Machine-learning estimates, not calculations

Pm-3m PdCu3(111) on Fm-3m Pb(100)
functional: ML-r²SCAN+rVV10
W$_{sep}$: 1.9 J/m²